Estimated by a model fitted to DFT

ML-predicted HSE06 gives a complex of P on the Hf site and Si at a Hf site in monoclinic HfO2 a charge-neutral pair binding energy of 0.74 eV.
ML-predicted HSE06 predicts that the Bi-on-C substitution and Ge at a site normally held by Si on neighbouring sites in 4H-SiC (space group P63mc) (remark: shallow levels aren't counted) has a location of ε(+2/+1) above the valence band edge of 0.26 eV.
estimated HSE06 gives Al on Si's site next to Sn on Si's site in zinc-blende SiGe (an ordered alloy) a complex binding energy with E_F at the conduction band's bottom of -0.01 eV.
ML-estimated HSE06 predicts that the 1NN complex of Mn at an interstitial site with one Si atom in an interstitial position in silicon has a fixed-charge binding energy (q = 0) of 2.36 eV.